compound  space group  functional  result
SmAgUO5  R-3m  ML-HSE  electronic permittivity 4.46
ordered Cs0.5Rb1.5KSb  P3m1  ML-r2SCAN and r2SCAN+rVV10  electronic permittivity 5.95
YMg2VO6  Pnma  ML-r²SCAN  electronic permittivity 4.09
Ca3MgBr8  R-3m  ML-r2SCAN and r2SCAN+rVV10  electronic permittivity 3.09
Cs6Rb3AlAs4  I-4m2  ML-r2SCAN and r2SCAN+rVV10  electronic permittivity 6.03
Cs9Sr3Pu4N16  P-1  ML-r²SCAN  electronic permittivity by r2SCAN 6.39
C24H34N2O12  P-1  ML-r2SCAN and r2SCAN+rVV10  electronic permittivity 2.70
Cu3Mg2AsO6  C2/m  ML-r²SCAN  electronic permittivity 4.91
Sr2ScInSe5  Cmc21  ML-HSE  electronic permittivity 6.33
ordered ZnZr0.25Ti0.75N2  P3m1  ML-r2SCANh  electronic permittivity 9.0
Ta2WMo2O14  Pmn2_1  ML-r2SCANh  electronic permittivity 4.25
Cu2VO3(AsO4)  Cc  ML-r2SCAN and HSE06  electronic permittivity 3.89
CsScP2Se6  P312  ML-r²SCAN  electronic permittivity by r2SCAN 5.00
calcium gallate (CaGa2O4)  Pnma  ML-r²SCAN  electronic permittivity 3.93
Sr2ZnN2  I4/mmm  ML-HSE06, on the structure from B3LYP  electronic permittivity in HSE06 5.19
LiAc2InS5  Cmc21  ML-r2SCAN+U and PBEsol+U  electronic permittivity 6.45